Estimated by a model fitted to DFT

Fm-3m CoSi2(111) on P2/c ZnWO4(110) was studied in ML-predicted r2SCAN+rVV10 (remark: this method failed a lab check: work of separation), where its work of separation W_sep equals 1.61 J m⁻².

Within ML-predicted r2SCAN+rVV10, the Cu3Au (100)/Dy (0001) interface is found to have a work of separation W_sep of 3.19 J m⁻².

the Ti6O (0001)/SiO2 (101) (P41212) interface was studied in ML-predicted r2SCAN+rVV10 (remark: this method failed a lab check: work of separation), where its work of separation W_sep equals 3.35 J m⁻².

P6/mmm YSi2(11-20) on P213 PtAl(100) was studied in ML-predicted r2SCAN+rVV10, where its work of separation W_sep equals 2.07 J m⁻².

Within ML-predicted r2SCAN+rVV10, the V3S (110)/ThIr5 (0001) interface is found to have a work of separation W_sep of 4.62 J m⁻².

Within ML-predicted r2SCAN+rVV10, Fd-3m NdPt2(100) on R-3c LaAlO3(01-12) (remark: this method failed a lab check: work of separation) is found to have a work of separation W_sep of 2.84 J m⁻².

Within ML-predicted r2SCAN+rVV10, the Ru7B3 (10-10)/La2SiO5 (100) interface (remark: this method failed a lab check: work of separation) is found to have a work of separation W_sep of 1.57 J m⁻².

Within ML-predicted r2SCAN+rVV10, Pm-3m ScPt(111) on Fd-3m LaMg2(111) is found to have a work of separation W_sep of 2.63 J m⁻².

I4/mmm Th2N2Te(101) on Cmc21 Ag2GeS3(110) was studied in ML-predicted r2SCAN+rVV10, where its work of separation W_sep equals 1.1 J m⁻².

P4/mbm Mo3B2(110) on F-43m HoNiSb(110) was studied in ML-predicted r2SCAN+rVV10 (remark: this method failed a lab check: work of separation), where its work of separation W_sep equals 3.44 J m⁻².

Within ML-predicted r2SCAN+rVV10, the PtSe2 (0001)/Zr5Si3 (10-10) interface is found to have a work of separation W_sep of 2.29 J m⁻².

Within ML-predicted r2SCAN+rVV10, the Ti2AlN (0001)/Bi4Se3 (0001) interface is found to have a work of separation W_sep of 2.89 J m⁻².